Values estimated by a neural network for possibly hypothetical materials (not simulated directly)

Q: What does ML-r2SCAN with HSE06 band edges give for the 4H-SiC (000-1)/ScSb interface (remark: this method failed a lab check)?
A: The n-type Schottky barrier is 1.81 eV.

Q: What does ML-DFT (r2SCAN) give for Na6MgScAl3SnO12 [C2]?
A: The E_f is -2.61 eV/atom.

Task: estimate the ML-r2SCAN, averaged at 300 K, over all directions result for Cs6Ti2O7 [P21/c].
Answer: mean hole effective mass m_h* 16.0 m0

Task: estimate the ML-DFT (r2SCAN) result for ordered Sr0.75Ca2.25Zn2Rh7 [P3m1].
Answer: shear modulus 47.5 GPa

Q: What does ML-DFT (r2SCAN) give for disilicon dinitride oxide (Si2ON2) [Aea2]?
A: The shear modulus is 102 GPa.

Q: What does ML-DFT (r2SCAN) give for Y4RuTe [I4/mmm]?
A: The predicted bandgap is 0.00 eV.

Task: estimate the ML-DFT (r2SCAN) result for RbMg2AsI2 [P21].
Answer: E_f -1.17 eV/atom

Task: estimate the ML-hybrid DFT (HSE06) result for the Al_Si defect in BeSiAsP [I212121] (remark: further charges may be stable).
Answer: trap level E_t − E_v (1-/0) 0.05 eV